These calculated values have been blurred a little, so none is exact

* silicon, nearest-neighbor pair of a Fe_i interstitial and aluminum in place of one silicon atom: approximate HSE06 (remark: at or just beyond a band edge in HSE06) transition level below conduction band (0/-1) -0.21 eV
* monoclinic HfO2, Ta_Hf-Y_Hf pair: approximate HSE06 depth of the 0/-1 level below the CBM 1.03 eV
* β-Ga2O3 in C2/m, nearest-neighbour pair of substitutional Ge on the Ga site and a single O interstitial: approximate HSE06 +2/+1 thermodynamic level below the CBM 3.39 eV
* zinc-blende GaAs in F-43m, Se on As's site next to Sn on Ga's site: approximate HSE06 CBM-referenced depth of ε(+2/0) 0.34 eV
* cubic Sc2O3 in Ia-3, Si_Sc-V_O complex: approximate HSE06 E_C − ε(+2/+1) 1.71 eV
* hexagonal La2O3 in P-3m1, Y on La's site: approximate HSE06 (remark: a level of Y_La(-1) may be missing) depth of the 0/-1 level below the CBM 0.5 eV
* h-BN in P63/mmc, complex of C at a site normally held by N and a single N vacancy at nearest-neighbour separation: approximate HSE06 (remark: C_N–v_N(-1) has rearranged away from the named sites; at or just beyond a band edge in HSE06) ε(-1/-2) measured down from the conduction band edge 0.08 eV
* α-Al2O3 in R-3c, single Zr atom replacing Al with Ti on the Al sublattice as its nearest neighbour: approximate HSE06 charge transition level (+1/0) below the conduction band minimum 2.74 eV
* cubic Y2O3, first-neighbour pair formed by the Hf_Y substitutional defect and a single Y vacancy: approximate HSE06 (remark: the host may rearrange around Hf_Y–v_Y(+1)) transition level below conduction band (+1/-2) 4.4 eV
* HfZrO4 in Pc, nitrogen substituting for oxygen next to yttrium on the zirconium site, an ordered alloy: approximate HSE06 (remark: the host may rearrange around N_O–Y_Zr(+4); N_O–Y_Zr(+4) may not be converged) +4/+3 transition level relative to the CBM (downward) 4.77 eV
* hafnon (HfSiO4), vacancy left by a missing Hf atom adjacent to the Si_Hf substitutional defect: approximate HSE06 (remark: the host may rearrange around Si_Hf–v_Hf(+2); the host may rearrange around Si_Hf–v_Hf(+1)) E_C − ε(+2/+1) 6.62 eV
* β-Si3N4, Si_N-Ti_Si complex: approximate HSE06 transition level below conduction band (+3/+2) 4.2 eV
* zinc-blende SiGe, nearest-neighbour pair of the B-on-Ge substitution and a single Ge vacancy, an ordered alloy: approximate HSE06 (remark: B_Ge–v_Ge(+1) can rearrange into a lower defect; B_Ge–v_Ge(0) can rearrange into a lower defect; at or just beyond a band edge in HSE06) +1/0 level below the conduction band minimum 1.08 eV